Approximate values: calculated results with some random noise added.

In the approximate HSE06 description of Sn migration by the interstitial mechanism in Y3Al5O12 (Ia-3d, garnet, charge +2), the 3D migration barrier is 0.7 eV.
With exchange and correlation described by approximate HSE06, the complex binding energy (neutral defects, positive if bound) for a complex of phosphorus substituting for silicon and carbon substituting for nitrogen (P_{Si}–C_{N}) in β-silicon nitride is about 4.13 eV.
The approximate r2SCAN grain boundary segregation free energy for O dissolved in Pd at 750 K is -0.65 eV.
The predicted complex binding energy (neutral defects, positive if bound) for a complex of scandium substituting for titanium and sodium substituting for strontium (Sc_{Ti}–Na_{Sr}) in tetragonal strontium titanate (remark: sensitive to the host's soft mode; the perfect host can distort, which the reference lacks; the host may rearrange around Na_Sr–Sc_Ti(0)), using approximate HSE06, is 0.45 eV.
System: a complex of magnesium substituting for aluminum and magnesium substituting for aluminum (Mg_{Al}–Mg_{Al}) in wurtzite aluminum nitride; functional: approximate PBE0; complex binding energy (Mg_{Al}′ + Mg_{Al}′ ⇌ (Mg_{Al}-Mg_{Al})′′, positive if bound): about -0.68 eV.
According to approximate r2SCAN, the interfacial segregation energy (Si bulk reference) for C_Ge or C_Si at the Ge/Si(001) interface (0.84×10¹⁴ per cm²) equals about -0.03 eV.
Our approximate r2SCAN estimate of the lowest obtained energy ΔE_min at 4.22 Å defect spacing and charge -2, measured from the closest-pair configuration for Al on Hf's site next to N on O's site in HfO2 (Pca21) is about -0.29 eV.
Our approximate r2SCAN (VASP, relaxed, force limit: 0.01) estimate of the electron Schottky barrier shift ΔφBn for substitutional As on Si site 1 (3 Ti and 3 Si neighbors) in layer 1 of the a-Ti0.50Si0.50/Si interface (sample 11) is about -0.06 eV.
Entry for an oxygen–germanium divacancy (Va_{O}–Va_{Ge}) in rutile germanium dioxide (remark: the host may rearrange around v_Ge–v_O(+1); v_Ge–v_O can rearrange into a lower defect): approximate r2SCAN E(+1/-1) - E_VBM = 0.0 eV.
With approximate HSE06, the E_CBM - E(0/-1) for a complex of yttrium substituting for aluminum and beryllium substituting for aluminum (Y_{Al}–Be_{Al}) in wurtzite aluminum nitride (P63mc, No. 186) is 4.53 eV.
The approximate r2SCAN+rVV10 with HSE06 band edges data give the CBO (film − the substrate) for Fm-3m TbN(100) on P21/c La2SiO5(100) (remark: 4f levels left out) as about -2.71 eV.
As for ZrO2 (110) (Fm-3m) on Mg3P2 (110) (Ia-3), the VBO (film − the substrate) with approximate r2SCAN+rVV10 with HSE06 band edges comes out at about -3.0 eV.
We report the approximate r2SCAN E(0/-1) - E_VBM for O on C's site next to O on C's site in C (Fd-3m) as about 3.22 eV.
With the approximate r2SCAN with HSE06 band edges functional, the n-type Schottky barrier height for Ti5Si3 on InGaP2(001) (remark: this method failed a lab check: a barrier's change between two contacts on one III–V crystal; this method failed a lab check: a barrier's change between two nitrides or other such compounds on Si or Ge) works out to about 0.6 eV.
If approximate r2SCAN with HSE06 band edges is used for Nb3Ir on β-Ga2O3(001) (remark: this method failed its lab check), the resulting n-type Schottky barrier height is -0.36 eV.
The value we adopt for the approximate HSE06 complex binding energy (neutral defects, positive if bound) of a complex of scandium substituting for aluminum and magnesium substituting for aluminum (Sc_{Al}–Mg_{Al}) in 2H-aluminum nitride is 0.12 eV.
Here the migration barrier within the (0 0 1) plane for Zn migration by the interstitial mechanism in WS2 (P63/mmc, bulk 2H, charge +2) is given by approximate r2SCAN as 0.6 eV.
